| Compound | Space group | Functional | Reflectivity (450 nm) [%] |
|---|---|---|---|
| Hf2ReIr | P4/mmm | ML-r2SCAN | 47.8 |
| WNiPt5 | P4/mmm | ML-r2SCAN | 65.6 |
| ZrGeSi | Cm | ML-r2SCAN | 53.0 |
| Ag4Al3La2 | C2/m | ML-r2SCAN | 53.0 |